None of the values below was calculated or measured; each is a machine-learned estimate of what the named method would yield. Some random noise has been added.

Note that the surrogate HSE06 complex binding energy (neutral defects, positive if bound) for Au on Si's site next to interstitial Cu in diamond cubic Si (Fd-3m) is about 1.3 eV.
Based on surrogate HSE06, the E_b (> 0 is attractive) for neutral pair from neutral constituents for Be on Si's site next to Br on Si's site in diamond cubic Si (Fd-3m) is estimated at 2.6 eV.
Property: complex binding energy (neutral pair from neutral constituents, > 0 is attractive); system: Ge on Si's site next to Hf on Si's site in diamond cubic Si (Fd-3m); surrogate HSE06 value: 0.12 eV.
We report the surrogate HSE06 binding energy (positive if they attract) (between neutral defects) for substitutional Mn complexed with substitutional Se (Mn_Ge–Se_Ge) in diamond-cubic Ge (Fd-3m) as 1.8 eV.
